Crystal; Functional; Remark; Reversible work per unit area to separate the interface into two free surfaces [J/m²]
Na(110) on LaOBr(001) (matlockite structure); ML-r2SCAN+rVV10; this method failed a lab check; 0.20
Tl (0001)/B2O3 (01−11); ML-r2SCAN+rVV10; this method failed a lab check; 0.23
Y(0001) on Si3N4(10−10) (α-silicon nitride structure); ML-r2SCAN+rVV10; this method failed a lab check; 3.51
Pt (001)/tungsten carbide-structured TaN (10−10); ML-r2SCAN+rVV10; this method failed a lab check; 2.78
Al3Sc (111)/ZnTiO3 (10−14); ML-r2SCAN+rVV10; this method failed a lab check; 1.49
Sn (100)/Pd-terminated PdCoO2 (0001); ML-r2SCAN+rVV10; this method failed a lab check; 3.64
Rh (111)/Ti2N (101); ML-r2SCAN+rVV10; this method failed a lab check; 4.29
Ru (0001)/Mo2C (110); ML-r2SCAN+rVV10; this method failed a lab check; 4.70
CuPd (110)/WB (110); ML-r2SCAN+rVV10; this method failed a lab check; 3.66
Sb(0001) on MgCO3(10−14) (calcite structure); ML-r2SCAN+rVV10; this method failed a lab check; 0.24
In (101)/ZnGa2O4 (001); ML-r2SCAN+rVV10; this method failed a lab check; 0.85
Ca(111) on RhSi(110) (FeSi structure); ML-r2SCAN+rVV10; this method failed a lab check; 2.48
CoAl(110) on RuSi(110) (caesium chloride structure); ML-r2SCAN+rVV10; this method failed a lab check; 3.85
Mo(110) on Sb2O3(100) (valentinite structure); ML-r2SCAN+rVV10; this method failed a lab check; 1.00
Ag (111)/LiAlO2 (100); ML-r2SCAN+rVV10; this method failed a lab check; 0.48
Cu3Au(111) on MoN-ended MoN(11−20) (δ-MoN structure); ML-r2SCAN+rVV10; this method failed a lab check; 2.73